Q: What does ML-r2SCAN+rVV10 give for triclinic PdTi₂S₆ in P1̄, No. 2 (remark: without LO-TO splitting)?
A: The highest-frequency Γ mode without LO–TO splitting is 438 cm⁻¹.

Q: What does ML-r2SCAN+rVV10 give for Sc5Zn2Sb in I4/mcm?
A: The predicted electronic band gap is 0.0 eV.

Q: What does ML-r2SCAN+rVV10 give for monoclinic CsSrZnF₅ in C2/c, No. 15?
A: The effective mass of electrons is 0.6 m_0.

Task: estimate the ML-r2SCAN with HSE06 band edges result for a titanium aluminum carbide 312/aluminum phosphide (110) stack (remark: this method failed a lab check).
Answer: φ_Bn 0.5 eV